ML-DFT-r2SCAN gives Ni3IrGe2 (space group Pmc21) an E_coh of 5.08 eV atom⁻¹.

ML-r²SCAN+rVV10 shifted to the HSE06 gap predicts that ScSiTeSe2 (space group R3) has a direct absorption onset at α = 10 μm⁻¹ of 2.39 eV.